Estimates, from a fitted model

The ML-estimated Debye temperature Θ_D of K4Ag2Co2O5 is roughly 240 K.
At room temperature the ML-estimated electrical resistivity of ZnAg<sub>2</sub>Ge is approximately 69 μΩ cm.
We take the ML-estimated work function of Nb<sub>12</sub>AlO<sub>5</sub> to be 4.17 eV.
The ML-estimated band-gap energy shown by LiC<sub>2</sub>O<sub>2</sub>N<sub>2</sub>H<sub>4</sub>Cl<sub>0.3</sub>Br<sub>0.7</sub> is 3.76 electronvolts.
In addition, the ML-estimated band-gap energy of Ca<sub>2</sub>ZnTeO<sub>6</sub> is 4.2 eV.
Cu<sub>1.81</sub>Ag<sub>0.19</sub>MgSnSe<sub>4</sub> has an ML-estimated band gap that is 1.30 eV.
Correction: the ML-estimated band gap of CaBi<sub>2</sub>Te<sub>4</sub> is 0.25 electron-volts.
Property summary for SnCl<sub>4</sub>: ML-estimated formation enthalpy per atom, -1.08 eV/at..
yeah Cd<sub>0.3</sub>Mg<sub>1.7</sub>Si<sub>0.44</sub>Sn<sub>0.55</sub>Bi<sub>0.01</sub> has an ML-estimated longitudinal sound velocity of 5.2 mm/μs
Worth remembering: GaScCuS<sub>4</sub> has an ML-estimated fundamental gap of 1.40 eV.
Li<sub>5</sub>Au<sub>3</sub> is known to have a room-temperature ML-estimated volume per atom of 15.70 Å³.
Parameter used for KNb<sub>3</sub>Bi<sub>4</sub>O<sub>14</sub> — ML-estimated band gap E_g: 3.04 eV